Estimated by a model fitted to DFT

P63/mmc CuS(0001) on P-3m1 Co2AlSi2(0001) by ML-predicted r²SCAN+rVV10 -> work of separation 1.88 J/m²
C2/c Cu6Sn5(001) on R-3m Y2C(10-14) by ML-predicted r²SCAN+rVV10 -> work of separation 2.29 J/m²